Throughout this document, values are a machine-learned model's estimates of what the named functional would produce, not calculations or measurements. Some random noise has been added.

Based on ML-HSE06, the Eb for neutral pair from neutral constituents (energy released on pairing) for a vacancy–Bi defect pair (V(Hf)–Bi(Zr)) in Hf1 O4 Zr1 (Pc, ordered alloy structure) is estimated at 3.2 eV.
Question: For MgF2 (101) covered first with 6.9e14 Mg atoms per square centimetre and then with Be (0001) (remark: not checked against measurements), what is the relaxed work of separation (impurity left on the energetically preferred surface) in ML-r2SCAN? Answer: 0.57 J m-2.
The entry for a single Au interstitial attached to a single C4V defect in diamond-cubic Ge (Fd-3m, #227) records the ML-HSE06 interstitial detachment energy (cost of moving the added interstitial far from the cluster, all species neutral) as 4.2 eV.
Result for the Bi (0001)-on-bixbyite-structured In2O3 (110) interface carrying Cr at a coverage of 1.62 ML (remark: this method failed a lab check: a work of adhesion's change between two substrates), ML-r²SCAN+rVV10 level, work of separation (relaxed separated slabs minus the joined interface, per unit area, with the impurity on its preferred side): about 1.5 J m-2.
ML-r2SCAN puts the interfacial segregation energy for Ni at an interstitial site at the interface of Sc5Si3 on Si (111) (remark: an idealized interface) at about -1.83 eV.
When the TaB2/Si (110) heterointerface hosting an interstitial Ru atom (remark: an idealized interface) is treated with ML-r2SCAN, the bulk-to-interface transfer energy (dopant energy at the best interface site minus that in the semiconductor) is about -2.0 eV.
For an interstitial Mn atom where ZrW2 meets Si (110) (remark: an idealized interface), we find the ML-r2SCAN bulk-to-interface segregation energy to be about -2.1 eV.
For the relaxed work of adhesion for Sn (100) on B-terminated ZrB2 (0001) with an amount of F equivalent to 3/4 ML where the two meet (remark: this method has passed no lab check, and failed one on pairs that react), the ML-r²SCAN+rVV10 value is 1.75 J m-2.
In the ML-HSE06 description of a vacancy of As next to interstitial Ag in zinc-blende AlAs (F-43m), the binding energy of the complex (neutral defects, positive means attraction) is about 2.5 eV.
At the ML-r²SCAN+rVV10 level, the relaxed work of adhesion for the Ag (111)-on-Sr-terminated SrHfO3 (010) interface carrying 6.0e14 B atoms per square centimetre (remark: this method failed a lab check: a work of adhesion's change between two substrates) is 1.7 J m-2.
The ML-r2SCAN result for the interfacial dopant segregation energy of one In atom in place of a host Si atom at the interface of LaZn4 (relaxed from COD 2018489) on Si (001) (remark: an idealized interface) is -1.8 eV.
Evaluating the dopant segregation energy (best interface site relative to the semiconductor interior, negative if the interface is preferred) for one F atom in an interstitial position at the Si (001) face beneath a layer of Ti3Au (remark: an idealized interface) with ML-r2SCAN gives -1.8 eV.
We consider the interface between Ni (001) and PdCoO2 (01-12) containing 10.9 Si atoms per square nanometre (remark: not checked against measurements), for which the ML-r2SCAN work of separation (relaxed separated slabs minus the joined interface, per unit area, with the impurity on its preferred side) is 2.6 J m-2.
